A fitted model's guesses for real and hypothetical materials (not calculations):

Crystal, Symmetry, Theory, Plasma frequency [eV]
LaCu₂Zn₂, I4/mmm, ML-DFT (r2SCAN), 5.51